Machine-learning estimates, not calculations

At the ML-predicted r2SCAN+rVV10 level, Pt(001) in contact with Nb₂O₅(100) (remark: this method failed a lab check: a work of adhesion's change between two substrates) shows a work of separation of 1.24 J/m².
At the ML-predicted r2SCAN+rVV10 level, the GdNbO₄(110)/ZrS₂(0001) interface shows a work of separation of 0.45 J/m².